Machine-learned estimates follow: all values approximate what the named method would give, and none is a calculation or measurement. Some random noise has been added.

The predicted solute segregation energy (energy with the dopant at its preferred interface site less that with it in the semiconductor) for the N-on-Si substitution at the plane of contact between Lu (hcp) and Si(001) (remark: an idealized interface), using ML-predicted DFT (r2SCAN), is about -3.1 eV.
Here the binding energy of the complex for neutral defects (energy cost of separating the pair) for a vacancy of O next to interstitial O in Cu2O (Pn-3m) is given by ML-predicted hybrid DFT (HSE06) as 2.83 eV.
Checked the ML-predicted hybrid DFT (HSE06) interstitial trapping energy for Cl at an interstitial site attached to a vacant site bordered by three B in substitutional positions in diamond cubic Si (Fd-3m, No. 227) (remark: all defects neutral) and got 5.3 eV.
Property: interface segregation energy (referenced to the dopant inside the semiconductor, negative if the best interface site attracts it); system: C on the Si sublattice located at the Si(001)/Hf<sub>0.6</sub>Mg<sub>0.4</sub>O<sub>1.6</sub> boundary (remark: an idealized interface; a learned potential made the glass); ML-predicted DFT (r2SCAN) value: -0.8 eV.
Based on ML-predicted hybrid DFT (HSE06), the Eb (isolated defects minus complex) for neutral pair from neutral constituents for a Ba–Na defect pair (Ba_Zr–Na_i) in ordered Hf0.5Zr0.5O2 (Pc, an ordered alloy) is estimated at 5.1 eV.
In the case of Tl(0001) in contact with ζ-Fe2N-type W<sub>2</sub>C(111) across an interface containing H at 0.86 monolayer coverage (remark: this method has passed no lab check, and failed one on pairs that react), the work of separation from ML-predicted r2SCAN+rVV10 is 1.12 J/m2.
The interface segregation energy (referenced to the dopant inside the semiconductor, negative if the best interface site attracts it) for the Fe_i defect located at the SiGe(001)/YSi (CrB type) boundary (remark: an idealized interface), according to ML-predicted DFT (r2SCAN), is about -2.8 eV.
We consider Cu(111) on rutile-type RuO<sub>2</sub>(100) with N impurities at 6.3e14 cm⁻² where the two meet (remark: this method has passed no lab check, and failed one on pairs that react), for which the ML-predicted r2SCAN+rVV10 work of adhesion (energy per area to part the interface into relaxed surfaces, leaving the impurity where the energy is lower) is 1.58 J/m2.
The ML-predicted DFT (r2SCAN) value of the relaxed separation energy per unit area for an interface holding Ti at 7.2 atoms per nm² between Ce(111) and rock salt-type ZrC(001) (remark: not checked against measurements) is 2.70 J/m2.
Q: What is the ML-predicted hybrid DFT (HSE06) binding energy (positive if they attract) (between neutral defects) for a pair made of La on a lattice site and Be on a lattice site in diamond cubic silicon (Fd-3m)? A: about 1.9 eV.
The table lists the ML-predicted hybrid DFT (HSE06) association energy (energy cost of separating the pair) for neutral defects for the Hf_i–N_i complex in wurtzite GaN (P63mc) as 3.47 eV.
Evaluating the work of separation after relaxation for Cr(110) on Zr-ended 211 MAX-type Zr<sub>2</sub>SnC(0001) with 2.0e14 atoms/cm² of O where the two meet (remark: this method has passed no lab check, and failed one on pairs that react) with ML-predicted r2SCAN+rVV10 gives 3.9 J/m2.
We report the ML-predicted DFT (r2SCAN) interfacial dopant segregation energy for the Ta<sub>0.7</sub>Ga<sub>0.3</sub>O<sub>2.2</sub>/Si(001) interface with a substitutional Ga atom (remark: an idealized interface; a learned potential made the glass) as 0.33 eV.
As for Cr(110) on Si<sub>3</sub>N<sub>4</sub>(10-10) (β-silicon nitride type) with 9.1e14 atoms/cm² of H between them (remark: not checked against measurements), the work of separation with ML-predicted DFT (r2SCAN) comes out at 2.2 J/m2.
In the ML-predicted r2SCAN+rVV10 description of Co(0001) in contact with rock salt-type LiF(001) across an interface containing a sheet density of 1.4e15 S atoms per cm² (remark: this method failed a lab check: a work of adhesion's change between two substrates), the interfacial work of separation is 0.3 J/m2.
For α-germanium containing Na at an interstitial site attached to a dopant-vacancy complex of composition TeV, ML-predicted hybrid DFT (HSE06) gives the capture energy (drop in energy on adding one neutral interstitial to the neutral cluster) as 1.4 eV.
